# Approximate values from a learned model for real and hypothetical materials (not first-principles results)

## rhombohedral Na$_2$Ca$_3$Sn$_2$Te$_4$Se$_2$ (R-3m, #166)
ML-HSE06 results
estimated bandgap: 1.6 eV

## orthorhombic GdYSc$_4$Al$_2$O$_{12}$ (Cmm2, #35)
ML-DD-r2SCANH with spin-orbit coupling results
estimated bandgap: 6.9 eV

## trigonal ordered Rb$_{0.5}$K$_{2.5}$As (P3m1, #156)
ML-HSE06 results
estimated bandgap: 0.6 eV

## Tl3GeTe3 (P21/c)
ML-G0W0 with spin-orbit coupling results
estimated bandgap: 1.1 eV

## tetragonal PbLaPaO$_2$ (I4mm, #107)
ML-HSE06 results
estimated bandgap: 0.0 eV

## monoclinic Cs$_2$Tl$_2$CdBr$_6$ (C2/m, #12)
ML-HSE06 results
estimated bandgap: 3.7 eV

## Sr4LaAsSe4 (P42/m)
ML-HSE06 results
estimated bandgap: 1.4 eV

## cubic CaSnO$_3$ (calcium stannate) (Pm-3m, #221)
ML-GW (G₀W₀@r2SCAN) results
estimated bandgap: 4.1 eV

## triclinic C$_7$H$_{11}$ClCuN$_2$O (P-1, #2)
ML-HSE06 results
estimated bandgap: 3.4 eV

## tetragonal SrCo$_2$Ge$_2$ (I4/mmm, #139)
ML-HSE06 results
estimated bandgap: 0.0 eV

## orthorhombic PbZn$_2$(BO$_3$)$_2$ (Pccn, #56)
ML-HSE06 results
estimated bandgap: 4.8 eV

## monoclinic LaIn$_2$CrS$_6$ (Pc, #7)
ML-HSE06 results
estimated bandgap: 2.1 eV

## RbSc15C2Se21O6 (P3)
ML-DD-r2SCANH with spin-orbit coupling results
estimated bandgap: 2.3 eV

## HfRhAs (F-43m)
ML-HSE06 results
estimated bandgap: 1.2 eV

## orthorhombic NaAm(CO$_3$)$_2$ (Pmc2$_1$, #26)
ML-HSE06 results
estimated bandgap: 3.3 eV

## rhombohedral Gd$_6$IrO$_{12}$ (R-3, #148)
ML-HSE06 results
estimated bandgap: 2.1 eV

## monoclinic K$_3$PdP$_2$ (C2/c, #15)
ML-HSE06 results
estimated bandgap: 0.0 eV

## ZnLaCuGaO5 (Cc)
ML-HSE06 results
estimated bandgap: 3.0 eV

## orthorhombic SrTiTe$_3$ (Pnma, #62)
ML-G0W0 with spin-orbit coupling results
estimated bandgap: 0.4 eV

## monoclinic C$_4$H$_4$CdN$_6$S$_4$ (C2/c, #15)
ML-DD-r2SCANH with spin-orbit coupling results
estimated bandgap: 5.0 eV

## tetragonal Mg$_2$HfSe$_4$ (I4/mmm, #139)
ML-HSE06 results
estimated bandgap: 0.8 eV

## cubic PmN (promethium nitride) (Fm-3m, #225)
ML-HSE06 results
remark: 4f levels left out
estimated bandgap: 0.6 eV

## Ag2PdPtSe4 (P2/m)
ML-HSE06 results
estimated bandgap: 0.0 eV

## Lu2TiTa2Si4 (P41212)
ML-HSE06 results
estimated bandgap: 0.0 eV

## monoclinic Ge$_4$H$_{11}$NO$_3$S (P2$_1$/c, #14)
ML-HSE06 results
estimated bandgap: 4.3 eV

## MgSbSe (Pbam)
ML-HSE06 with spin-orbit coupling results
estimated bandgap: 0.7 eV

## tetragonal SrMg$_2$Sn$_2$O$_7$ (I4/mmm, #139)
ML-HSE06 results
estimated bandgap: 3.7 eV

## triclinic Sr$_2$Pb$_5$Ag$_2$S$_8$ (P-1, #2)
ML-HSE06 results
estimated bandgap: 1.8 eV

## Zn2Fe3Pt5 (Fm-3m)
ML-HSE06 results
estimated bandgap: 0.0 eV

## monoclinic La$_3$Mg$_2$ZnGaTe$_9$ (Pm, #6)
an ML model of an optimally tuned hybrid with spin-orbit coupling results
estimated bandgap: 1.1 eV

## orthorhombic SrIrO$_2$(SeO$_3$)F (Pbca, #61)
ML-HSE06 results
estimated bandgap: 3.5 eV

## C22H22LiN8O4 (P-1)
ML-HSE06 results
estimated bandgap: 2.9 eV